Estimates for ideal, clean interfaces

| Formula | Functional | Remark | Interfacial work of separation [J m⁻²] |
|---|---|---|---|
| MoSi<sub>2</sub>(001)/GeSe(100) | ML-r²SCAN+rVV10 | this method failed a lab check: work of separation | 0.79 |
| I-42d CuBSe2(101) on P63mc ZnO(11-20) | ML-r²SCAN+rVV10 | - | 1.02 |
| CuS<sub>2</sub>(100)/Ba<sub>2</sub>ZnN<sub>2</sub>(001) | ML-r²SCAN+rVV10 | this method failed a lab check: work of separation | 1.04 |
| Pm-3m NdB6(111) on Immm Li2PdO2(011) | ML-r²SCAN+rVV10 | this method failed a lab check: work of separation | 1.08 |
| LaH<sub>2</sub>(110)/ZnCN<sub>2</sub>(110) | ML-r²SCAN+rVV10 | this method failed a lab check: work of separation | 1.2 |
| IrO<sub>2</sub>(100)/FeSi(110) | ML-r²SCAN+rVV10 | this method failed a lab check: work of separation | 4.13 |
| film of Pt<sub>3</sub>Sn(111) on NbC(110) | ML-r²SCAN+rVV10 | this method has passed no lab check, and failed one on pairs that react | 3.83 |
| Pmn21 Cu2CdSiSe4(010) on P-3m1 Nd2O3(0001) | ML-r²SCAN+rVV10 | - | 0.71 |
| Ru<sub>5</sub>Si<sub>3</sub>(010)/Cu<sub>6</sub>Sn<sub>5</sub>(110) | ML-r²SCAN+rVV10 | - | 3.1 |
| ZrRu(100)/InP(100) | ML-r²SCAN+rVV10 | this method failed a lab check: work of separation | 3.49 |
| ZrSe<sub>2</sub>(0001)/Ta<sub>2</sub>O<sub>5</sub>(100) | ML-r²SCAN+rVV10 | - | 0.3 |
| Li<sub>2</sub>AgSb(110)/AlInP<sub>2</sub>(100) [zincblende (110)] | ML-r²SCAN+rVV10 | - | 0.83 |
| In(101) on Sr-ended SrZrO3(101) (orthorhombic perovskite structure) | ML-r²SCAN+rVV10 | this method failed a lab check: a work of adhesion's change between two substrates | 0.72 |
| In(110)/B(01-12) | ML-r²SCAN+rVV10 | this method failed a lab check: work of separation | 2.22 |
| RuAl(111)/Ag<sub>5</sub>SbS<sub>4</sub>(110) | ML-r²SCAN+rVV10 | this method failed a lab check: work of separation | 3.1 |
| film of Co(0001) on PbO(001) | ML-r²SCAN+rVV10 | this method failed a lab check: a work of adhesion's change between two substrates | 1.04 |